Estimates, from a fitted model

# ML-estimated C_44 [GPa]; ML-estimated average atomic volume [Å³]; ML-estimated formation energy [eV/atom]; ML-estimated Young's modulus [gigapascals]
Fe0.65Mn0.35 120 12.2 -0.02 200
Ba0.97Sr0.03Cl2 11 30 -3.0 35
FeN0.98O0.02 (P63mc) 77 9.9 -0.22 170
Si0.768Ge0.032Co6.32W0.88 (Pm-3m) 150 11.4 -0.12 270
MgAs2 25 24 -0.41 52
Ru0.88Co0.12O2 100 10.3 -1.1 240
Sm0.76Y0.24N 100 15.6 -1.8 250
Mg3Ga2Si3O12 80 9.7 -3.0 220